{"compound": "CaTiO3(100)/Ni(001) interface", "method": "ML-r2SCAN+rVV10", "remark": "this method failed a lab check", "work of separation [J/m²]": 1.55}
{"compound": "TaSi2(11−21)/Sb(0001) interface", "method": "ML-r2SCAN+rVV10", "remark": "this method failed a lab check", "work of separation [J/m²]": 1.14}
{"compound": "CoSi2(110)/Pt(001) interface", "method": "ML-r2SCAN+rVV10", "remark": "this method failed a lab check", "work of separation [J/m²]": 4.77}
{"compound": "CuAlO2(01−12)/Cr(110) interface", "method": "ML-r2SCAN+rVV10", "remark": "this method failed a lab check", "work of separation [J/m²]": 2.05}